Formula	Symmetry	Theory	Remark	Result
Ag2HgSiSe4	I-4	ML-r2SCAN meta-GGA	-	electronic permittivity by r2SCAN 8.5
amorphous Si0.61Al0.28Y0.11O1.81	-	ML-HSE06 hybrid DFT	a learned potential made the glass	predicted gap with tail states 5.83 eV
CoAl(110) on Ga2O3(100) (β-gallia structure)	-	ML-r²SCAN+rVV10	this method failed a lab check	work of separation 0.96 J/m²
NdYSiGeO7	Fmm2	ML-r2SCAN meta-GGA	without LO-TO splitting	highest zone-center phonon 951 cm-1